We used a machine-learned model to estimate what the named method would give for every value below; these are not calculations or measurements. Some random noise has been added.

When a complex of one vacancy and one Si and two Sb on adjoining lattice sites in diamond-cubic Ge (Fd-3m) is treated with ML-estimated DFT-HSE06, the vacancy-dopant cluster binding energy (amount by which the neutral cluster lies below all its isolated neutral parts) is 3.0 eV.
What does ML-estimated DFT-HSE06 give for the E_bind (positive if bound) for neutral pair from neutral constituents of Pt at a substitutional site complexed with interstitial N (Pt_Si–N_i) in diamond cubic Si? 1.34 eV.
According to ML-estimated DFT-HSE06, the complex binding energy (energy released on pairing) for neutral defects for a nearest-neighbor Nᵢ–Znᵢ pair in diamond cubic Si (Fd3̄m, No. 227) equals about 1.7 eV.
Evaluating the binding energy (positive if they attract) (between neutral defects) for Ga on Ge's site next to S on Ge's site in zinc-blende SiGe (F-43m, an ordered alloy) with ML-estimated DFT-HSE06 gives 1.55 eV.
Method: ML-estimated DFT-HSE06; property: interstitial detachment energy (cost of moving the added interstitial far from the cluster, all species neutral); structure: a monovacancy with four Al substituted in its first shell in germanium with an interstitial hydrogen atom attached; value: 2.0 eV.
Checked the ML-estimated DFT-HSE06 stepwise interstitial binding energy for one zirconium atom in an interstitial position trapped by a dopant-vacancy complex of composition Sb3V in diamond cubic Si (Fd-3m) (remark: all defects neutral) and got about 2.1 eV.
As for a vacancy decorated with one Zn and one Be on adjacent substitutional sites in diamond cubic Si (Fd-3m) (remark: all defects neutral), the total binding energy with ML-estimated DFT-HSE06 comes out at 3.25 eV.
Next is interstitial Zn next to interstitial Zr in zinc-blende SiGe (F-43m, an ordered alloy), where ML-estimated DFT-HSE06 puts the E_b (neutral pair from neutral constituents, > 0 is attractive) at 0.7 eV.
Next is Pd on Si's site next to interstitial Cl in diamond cubic Si (Fd-3m), where ML-estimated DFT-HSE06 puts the association energy for neutral defects (> 0 is attractive) at 1.58 eV.
ML-estimated DFT-HSE06 total binding energy for a vacant site bordered by one Mg and one As in substitutional positions in Ge (remark: all defects neutral): 3.3 eV.
Based on ML-estimated DFT-HSE06, the trap binding energy (last interstitial only, all species neutral, positive if trapped) for the defect in elemental silicon-I made by adding an extra vanadium atom between lattice sites to a vacant site bordered by three Al in substitutional positions is estimated at about 2.22 eV.
In the ML-estimated DFT-HSE06 description of a monovacancy with two Sn substituted in its first shell in α-Ge with the palladium interstitial attached (remark: all defects neutral), the binding energy of the added interstitial is 3.0 eV.
